{"formula": "triclinic Cs2Cu(NO3)4", "sg": "#2", "case": "neutral O vacancy, O-rich", "xc": "ML-DFT-r2SCAN", "energy of formation [eV]": 0.93}
{"formula": "orthorhombic BaLaCu10", "sg": "#47", "xc": "ML-DFT-r2SCAN", "ρ(300 K) [micro-ohm cm]": 26.0}
{"formula": "amorphous PSrSiOx (P:Sr:Si = 58:24:18)", "xc": "ML-r²SCAN+rVV10", "remark": "a learned potential made the glass", "Young's modulus E [GPa]": 47.8}
{"formula": "tetragonal MgZr2V4Te4O8", "sg": "#141", "case": "(1 0 1)-oriented surface", "xc": "ML-DFT-r2SCAN", "VBM depth below vacuum [eV]": 4.28}